# Machine-learning estimates for real and hypothetical materials

According to an ML model of a dielectric-dependent hybrid + spin-orbit coupling, LaScO3/BiLuO3 on KNbO3(001) (remark: this method failed a lab check) has a valence-band edge of the first layer above that of the second layer of -1.08 eV. At the ML model of a dielectric-dependent hybrid + spin-orbit coupling level, the PbHf0.25Ti0.75O3–PbTiO3 heterointerface, coherently strained to (001)-oriented SrTiO3 (remark: this method failed a lab check) shows a valence-band edge of the first layer above that of the second layer of -0.07 eV. According to an ML model of a dielectric-dependent hybrid + spin-orbit coupling, the β-AlGaO3–β-AlIn0.5Ga0.5O3 heterointerface, coherently strained to (010)-oriented β-AlIn0.25Ga0.75O3 (remark: this method failed a lab check) has a valence-band edge of the first layer above that of the second layer of 0.02 eV. According to an ML model of a dielectric-dependent hybrid + spin-orbit coupling, the β-(Al0.75In0.25)2O3–β-Al0.25In0.25Ga1.5O3 heterointerface, coherently strained to (001)-oriented β-Ga2O3 (remark: this method failed a lab check) has a valence-band edge of the first layer above that of the second layer of -0.29 eV. At the ML model of a dielectric-dependent hybrid + spin-orbit coupling level, the β-Al0.5In0.25Ga1.25O3–β-(Al0.625Ga0.375)2O3 heterointerface, coherently strained to (010)-oriented β-Al0.75In0.25GaO3 (remark: this method failed a lab check) shows a valence-band edge of the first layer above that of the second layer of 0.17 eV. According to an ML model of a dielectric-dependent hybrid + spin-orbit coupling, the PbSnO3–BiScO3 heterointerface, coherently strained to (001)-oriented Ba0.5Sr0.5Zr0.25Hf0.75O3 (remark: this method failed a lab check) has a valence-band edge of the first layer above that of the second layer of -0.12 eV. According to an ML model of a dielectric-dependent hybrid + spin-orbit coupling, the PbTiO3–BaSnO3 heterointerface, coherently strained to (001)-oriented NaTa0.5Sb0.5O3 (remark: this method failed a lab check) has a valence-band edge of the first layer above that of the second layer of 1.89 eV. At the ML model of a dielectric-dependent hybrid + spin-orbit coupling level, the SrZr0.5Hf0.5O3–Ba0.5Sr0.5TiO3 heterointerface, coherently strained to (001)-oriented LaScO3 (remark: this method failed a lab check) shows a valence-band edge of the first layer above that of the second layer of -0.93 eV. At the ML model of a dielectric-dependent hybrid + spin-orbit coupling level, the β-(Al0.625Ga0.375)2O3–β-Al0.75In0.5Ga0.75O3 heterointerface, coherently strained to (001)-oriented β-Ga2O3 (remark: this method failed a lab check) shows a valence-band edge of the first layer above that of the second layer of -0.32 eV. According to an ML model of a dielectric-dependent hybrid + spin-orbit coupling, the PbSnO3–K0.5Ag0.5Ta0.5Sb0.5O3 heterointerface, coherently strained to (001)-oriented KTaO3 (remark: this method failed a lab check) has a valence-band edge of the first layer above that of the second layer of 0.60 eV. At the ML model of a dielectric-dependent hybrid + spin-orbit coupling level, the SrZr0.25Sn0.75O3–SrSnO3 heterointerface, coherently strained to (001)-oriented LaInO3 (remark: this method failed a lab check) shows a valence-band edge of the first layer above that of the second layer of -0.01 eV. At the ML model of a dielectric-dependent hybrid + spin-orbit coupling level, the β-Al0.25In0.25Ga1.5O3–β-Al1.25In0.5Ga0.25O3 heterointerface, coherently strained to (010)-oriented β-Ga2O3 (remark: this method failed a lab check) shows a valence-band edge of the first layer above that of the second layer of 0.16 eV. At the ML model of a dielectric-dependent hybrid + spin-orbit coupling level, the β-Al0.75In0.25GaO3–β-Al0.75In0.5Ga0.75O3 heterointerface, coherently strained to (−201)-oriented β-Al0.5Ga1.5O3 (remark: this method failed a lab check) shows a valence-band edge of the first layer above that of the second layer of -0.26 eV. At the ML model of a dielectric-dependent hybrid + spin-orbit coupling level, SrGeO3/Na0.5Ag0.5TaO3 on NdScO3(001) (remark: this method failed a lab check) shows a valence-band edge of the first layer above that of the second layer of -0.15 eV. According to an ML model of a dielectric-dependent hybrid + spin-orbit coupling, the PbGeO3–Sr0.5Ca0.5Zr0.25Sn0.75O3 heterointerface, coherently strained to (001)-oriented Ba0.5Pb0.5TiO3 (remark: this method failed a lab check) has a valence-band edge of the first layer above that of the second layer of 1.41 eV. According to an ML model of a dielectric-dependent hybrid + spin-orbit coupling, the La0.5Bi0.5Al0.25Sc0.75O3–Ba0.5Pb0.5TiO3 heterointerface, coherently strained to (001)-oriented YInO3 (remark: this method failed a lab check) has a valence-band edge of the first layer above that of the second layer of -0.05 eV.